# ML estimates (not calculations)

Within ML-r²SCAN, GdZrO4 [P1] (at 300 K) is found to have a κ_lat without phonon-isotope scattering of 5.2 W m⁻¹ K⁻¹.

Within ML-r²SCAN, NaMnAlO₄ [Cc, #9] (calculated at 300 K) is found to have a κ_lat without phonon-isotope scattering of 13.2 W m⁻¹ K⁻¹.

Within ML-r²SCAN, CsLiVSe₃ [P222₁, #17] is found to have an average lattice thermal conductivity κL at room temperature without isotope scattering (Boltzmann transport equation, r2SCAN) of 0.67 W m⁻¹ K⁻¹.

Within ML-r²SCAN, KTbGeO₄ [P2₁/c, #14] is found to have an average lattice thermal conductivity κL at room temperature without isotope scattering (Boltzmann transport equation, r2SCAN) of 2.50 W m⁻¹ K⁻¹.

Zn₄SbNI₂ [I-42m, #121] (temperature: 300) was studied in ML-r²SCAN+rVV10, where its average lattice thermal conductivity κL at room temperature without isotope scattering (Boltzmann transport equation, r2SCAN) equals 1.45 W m⁻¹ K⁻¹.

Within ML-r²SCAN, Gd₂PbAt₂ [P-3m1, #164] (calculated at 300 K) is found to have a κ_lat without phonon-isotope scattering of 2.19 W m⁻¹ K⁻¹.

Within ML-r²SCAN, CaBeAl₄C₄ [Cmm2, #35] (calculated at 300 K) is found to have a κ_lat without phonon-isotope scattering of 18.3 W m⁻¹ K⁻¹.

Within ML-r²SCAN+rVV10, YVS₄ [P-1, #2] (temperature: 300) is found to have an average lattice thermal conductivity κL at room temperature without isotope scattering (Boltzmann transport equation, r2SCAN) of 2.39 W m⁻¹ K⁻¹.

Cs8InGeAs5 [Pmc21] was studied in ML-r²SCAN+rVV10, where its average lattice thermal conductivity κL at room temperature without isotope scattering (Boltzmann transport equation, r2SCAN) equals 0.313 W m⁻¹ K⁻¹.

Within ML-r²SCAN, Ca2Mg2As2O [I4/mmm] (at 300 K) is found to have a κ_lat without phonon-isotope scattering of 7.1 W m⁻¹ K⁻¹.

Within ML-r²SCAN, Mg₇Ta₆O₁₅ [Pm-3n, #223] (calculated at 300 K) is found to have a κ_lat without phonon-isotope scattering of 12.5 W m⁻¹ K⁻¹.

Li₂₂HfZrAs₁₀ [Cm, #8] (calculated at 300 K) was studied in ML-r²SCAN, where its κ_lat without phonon-isotope scattering equals 1.67 W m⁻¹ K⁻¹.

AlCNb₂O₈ [P2/c, #13] (calculated at 300 K) was studied in ML-r²SCAN+U, where its κ_lat without phonon-isotope scattering equals 7.7 W m⁻¹ K⁻¹.

Sr₃AlIrO₆ [R-3c, #167] (calculated at 300 K) was studied in ML-r²SCAN, where its κ_lat without phonon-isotope scattering equals 6.1 W m⁻¹ K⁻¹.

Tl₂VBr₆ [C2/m, #12] (calculated at 300 K) was studied in ML-r²SCAN+U+rVV10, where its κ_lat without phonon-isotope scattering equals 0.43 W m⁻¹ K⁻¹.

Ba₂Ta₂O₇ [Cmcm, #63] (calculated at 300 K) was studied in ML-r²SCAN, where its κ_lat without phonon-isotope scattering equals 3.4 W m⁻¹ K⁻¹.

Cs6KAlSn7As18 [Cm] (temperature: 300) was studied in ML-r²SCAN+rVV10, where its average lattice thermal conductivity κL at room temperature without isotope scattering (Boltzmann transport equation, r2SCAN) equals 0.55 W m⁻¹ K⁻¹.

InPO₄ [Pnma, #62] (calculated at 300 K) was studied in ML-r²SCAN, where its κ_lat without phonon-isotope scattering equals 4.3 W m⁻¹ K⁻¹.

MgAl₂F₈ [C2/m, #12] (calculated at 300 K) was studied in ML-r²SCAN, where its κ_lat without phonon-isotope scattering equals 9.3 W m⁻¹ K⁻¹.

BaCd2Te2O [Cm] was studied in ML-r²SCAN, where its average lattice thermal conductivity κL at room temperature without isotope scattering (Boltzmann transport equation, r2SCAN) equals 1.39 W m⁻¹ K⁻¹.

Sr₂PrSbO₆ [P2₁/c, #14] (calculated at 300 K) was studied in ML-r²SCAN, where its κ_lat without phonon-isotope scattering equals 2.46 W m⁻¹ K⁻¹.

SrZn₂O₃ [Cmc2₁, #36] (calculated at 300 K) was studied in ML-r²SCAN, where its κ_lat without phonon-isotope scattering equals 4.9 W m⁻¹ K⁻¹.

CsNaMgGeTe₄ [P-42m, #111] was studied in ML-r²SCAN+rVV10, where its average lattice thermal conductivity κL at room temperature without isotope scattering (Boltzmann transport equation, r2SCAN) equals 0.96 W m⁻¹ K⁻¹.

Within ML-r²SCAN, BiVO₄ [I-42m, #121] (calculated at 300 K) is found to have a κ_lat without phonon-isotope scattering of 1.52 W m⁻¹ K⁻¹.